Provenance: each value below was estimated by a machine-learned model emulating the named method, and none was calculated or measured. Some random noise has been added.

The entry for the 1NN complex of one C atom in an interstitial position with a single W atom replacing Si in SiGe records the surrogate HSE06 pairing energy (isolated neutral defects minus neutral pair, positive if bound) as 2.6 eV.
Within surrogate r2SCAN, the relaxed work of adhesion for ZnO(10-10) (wurtzite structure) covered first with 13.9 atoms/nm² of B and then with Rh(111) (remark: not checked against measurements) comes to about 2.19 J/m2.
Using surrogate r2SCAN, we find that the relaxed separation energy per unit area for a film of Ag(111) on α-MoB-type WB(112) with B at a dose of 1.3e15 cm^-2 at the interface (remark: not checked against measurements) is about 1.37 J/m².
Surrogate HSE06 neutral-pair binding energy (positive when the pair is more stable than its separate neutral parts) for N at an interstitial site and Bi substituting for B on neighbouring sites in BAs: 1.11 eV.
For reference, the surrogate HSE06 binding energy (separated minus paired, all defects neutral) for a pair of adjacent defects in AlAs comprising a single P atom replacing As and an interstitial Ag atom is about 0.64 eV.
Surrogate HSE06 | one Mo atom in an interstitial position bound to the Be4V cluster in Si | interstitial trapping energy (energy before capture minus energy after, neutral charge states throughout) | about 2.79 eV
Within the surrogate r2SCAN approximation, the interfacial segregation energy (energy at the preferred interface site, taking the semiconductor interior as zero) for the Zn_i defect at the interface between Nb and Si(110) (remark: an idealized interface) takes the value -1.9 eV.
If surrogate r2SCAN is used for W(110) deposited over Cl impurities at 6.5e14 cm⁻² on CaZrO3(001) (orthorhombic perovskite structure) (remark: not checked against measurements), the resulting work of adhesion (energy per area to part the interface into relaxed surfaces, leaving the impurity where the energy is lower) is about 0.3 J/m2.
The predicted relaxed work of separation (impurity left on the energetically preferred surface) for Ag(001) deposited over Mn at a dose of 5.3e14 cm^-2 on Ti2N(101) (anti-rutile structure) (remark: this method has passed no lab check, and failed one on pairs that react), using surrogate r2SCAN+rVV10, is 2.9 J/m².
In this work, the sequential binding energy (energy with which the preformed neutral cluster holds one further neutral interstitial) for an extra Co atom between lattice sites added to a vacancy decorated with one S on adjacent substitutional sites in silicon at the surrogate HSE06 level is 3.53 eV.
The surrogate HSE06 result for the binding energy (energy released when two neutral defects form a neutral pair) of the nearest-neighbour pair of Cd occupying one Si site and the H interstitial in Si is 2.03 eV.
Here the dopant segregation energy for an extra F atom between lattice sites at an interface site in the LaGe/Ge(110) stack (remark: an idealized interface) is given by surrogate r2SCAN as -3.4 eV.
Modelling N at an interstitial site where Au3Zn (relaxed from COD 1510522) meets Si(111) (remark: an idealized interface) with surrogate r2SCAN, one finds that the best-site segregation energy (interface minus semiconductor interior) is about -1.42 eV.
With surrogate HSE06, the binding energy (energy released when two neutral defects form a neutral pair) for an interstitial Li atom and vanadium on the Ge sublattice on neighbouring sites in SiGe, ordered as zinc blende (the real alloy is random) is 0.9 eV.
